{"formula": "Mg2S", "sg": "C2", "xc": "ML-HSE06", "estimated band gap [eV]": 0.0}
{"formula": "LaZrNbO6", "sg": "P312", "xc": "ML-PBE0", "estimated band gap [eV]": 6.2}
{"formula": "Li3V4Cr2SO13", "sg": "P6_3mc", "xc": "ML-HSE06", "estimated band gap [eV]": 2.3}
{"formula": "CaZn3SeS5", "sg": "P-1", "xc": "ML-DD-RSH-CAM with spin-orbit coupling", "estimated band gap [eV]": 2.8}
{"formula": "Mg7Al8SnSe12S8", "sg": "Pc", "xc": "ML-HSE06+D3", "estimated band gap [eV]": 3.0}
{"formula": "Ge3Rh3SeS2", "sg": "P21", "xc": "ML-HSE06+D3", "estimated band gap [eV]": 0.0}
{"formula": "Ra16Ga8TaNb7O48", "sg": "P3m1", "xc": "ML-HSE06", "estimated band gap [eV]": 4.7}
{"formula": "BeCdSi5Bi3As4", "sg": "I-4", "xc": "ML-HSEsol", "estimated band gap [eV]": 0.0}
{"formula": "H15C14SeN3", "sg": "R3c", "xc": "ML-HSE06", "estimated band gap [eV]": 4.1}
{"formula": "Ag3SbTe4", "sg": "I-42m", "xc": "ML-HSE06", "estimated band gap [eV]": 0.1}
{"formula": "Ba3YCu5O10", "sg": "Fd-3m", "xc": "ML-HSE06", "estimated band gap [eV]": 0.0}
{"formula": "LiSrB2O6", "sg": "C2/c", "xc": "ML-HSE06", "estimated band gap [eV]": 0.5}
{"formula": "Ce2YPaO8", "sg": "I-4m2", "xc": "ML-HSE06", "estimated band gap [eV]": 3.5}
{"formula": "monoclinic Ba2BiSbO6", "xc": "ML-HSE06", "estimated band gap [eV]": 2.9}
{"formula": "RhIrMoO6", "sg": "P-31c", "xc": "ML-HSE06", "estimated band gap [eV]": 0.2}
{"formula": "CrVSe3", "sg": "P2_1/m", "xc": "ML-DD-RSH-CAM with spin-orbit coupling", "estimated band gap [eV]": 0.9}